Formula	Symmetry	Functional	Effective hole mass [m₀]
Cs2LiI3 (cesium lithium iodide)	P-3m1	ML-r2SCAN+rVV10	2.4
Tl8Cr2GeMo4O24	P2/c	ML-r2SCAN	5
Rb3La2LuS6 (rubidium lanthanum lutetium sulfide)	C2/m	ML-r2SCAN+rVV10	1.4
ordered RhSeBr0.5Cl0.5	Cm	ML-r2SCAN+rVV10	1.5
Y3ScZn6N8	P-42c	ML-r2SCAN	1.1
Ba2Na5Hg2ClF12	Cm	ML-r2SCAN	7
intermetallic NaAlSn5	P1	ML-r2SCAN	0.31
Ag9GaS6 (silver gallium sulfide)	P1	ML-r2SCAN	1.5
Rb2LiGd(BO3)2	Pbcm	ML-r2SCAN	4
Ga2Mo3O12	Pbcn	ML-r2SCAN	7
LaYTiO5 (lanthanum yttrium titanium oxide)	P2_1/c	ML-r2SCAN+rVV10	3.0
CuScOTe	P4/nmm	ML-r2SCAN	0.4